Estimates, from a fitted model

Columns: ML-estimated highest phonon frequency [cm^-1]; ML-estimated coefficient of thermal conductivity [W/(cm K)]; ML-estimated Debye temperature θ_D [kelvins]
Pb0.4Ge0.016Sn0.384In0.2Te 49 0.011 170
AlSb₄Se₈ 320 0.0063 180
CsBr₀.₀₅F₀.₉₅ (No. 225) 150 0.0075 170
LiAlCdTe₃ 360 0.015 190
KSr₅Hf₂FeO₁₁ 720 0.020 420
Rb₂SeI₆ 190 0.0046 110
PSO₅ (No. 62) 1400 0.042 420
K₂AgBiCl₆ 280 0.0042 170
Er5Sn3C 370 0.08 250
H₂O₄S₀.₁₅Se₀.₈₅ 2600 0.016 280
Pr₀.₇₈Ca₀.₂₂MgO₃ 680 0.026 510
LiNdSiO₄ 930 0.024 520
Rb3Er2I9 160 0.0047 110
Mg₂MnSe₃ 260 0.024 280
Yb₅B₂Sb₆ 480 0.019 190
Ta₂Zn₄O₉ 810 0.033 390
K₆Mn₉Bi₂S₁₅ 350 0.012 240
Sb3PbO 310 0.053 170
Nb0.75Ta0.25B1.92 820 0.74 770
CaSi₂B₂O₇.₉₂Te₀.₀₈ 1200 0.039 700
Cs₂H₈C₁₆Br₂O₂ 3400 0.019 200
Sr₂Ca₆TcO₁₀ 600 0.029 510
Rb₀.₇K₀.₃GaTe₂.₀₄ (No. 140) 240 0.009 150
In₀.₉₄Tl₀.₀₆I₃ 180 0.0050 110